Surrogate-model predictions for known or invented materials:

ML-r²SCAN+rVV10 with HSE06 band edges run on P213 PtAl(100)/R-3c Al2O3(01-12) interface (remark: this method failed a lab check) finished: electron barrier = 3.82 eV
ML-r²SCAN+rVV10 with HSE06 band edges run on Cmcm ZrSi2(010)/I-42m Cu2CdSnTe4(001) interface (remark: this method failed a lab check) finished: electron barrier = 0.20 eV
ML-r²SCAN+rVV10 with HSE06 band edges run on P42/mnm RuO2(101)/P21/c As2S3(010) interface (remark: this method failed a lab check) finished: electron barrier = 1.54 eV
ML-r²SCAN+rVV10 with HSE06 band edges run on Fm-3m ScAs(100)/I-42d MgSiAs2(101) interface (remark: this method failed a lab check) finished: electron barrier = 1.08 eV
ML-r²SCAN+rVV10 with HSE06 band edges run on Fm-3m ErAs(100) on I41/amd LuVO4(100) (remark: this method failed a lab check; 4f levels left out) finished: electron barrier = 0.35 eV
ML-r²SCAN+rVV10 with HSE06 band edges run on P4/nmm TaMoN(001)/Pbca ZnSb(100) interface (remark: this method failed a lab check) finished: electron barrier = 0.51 eV
ML-r²SCAN+rVV10 with HSE06 band edges run on Fm-3m Au(111)/P21/c La2Si2O7(011) interface (remark: this method failed a lab check) finished: electron barrier = 4.97 eV
ML-r²SCAN+rVV10 with HSE06 band edges run on Pmmn CuTe(001) on P63/mmc YCuO2(11-22), fit 2 (remark: this method failed a lab check) finished: electron barrier = 3.08 eV
ML-r²SCAN+rVV10 with HSE06 band edges run on R-3m Pt2Te3(0001) on R-3m RbErO2(10-14) (remark: this method failed a lab check; 4f levels left out) finished: electron barrier = 3.97 eV
ML-r²SCAN+rVV10 with HSE06 band edges run on Fm-3m Pt(111)/Pnma LaGaO3(110) interface, lattice match 3 (remark: this method failed a lab check) finished: electron barrier = 2.91 eV
ML-r²SCAN+rVV10 with HSE06 band edges run on Fm-3m Pt(111)/P-31m SrSb2O6(10-11) interface (remark: this method failed a lab check) finished: electron barrier = 1.63 eV
ML-r²SCAN+rVV10 with HSE06 band edges run on Fm-3m Ir(110)/Pna21 MgSiN2(010) interface (remark: this method failed a lab check) finished: electron barrier = 3.21 eV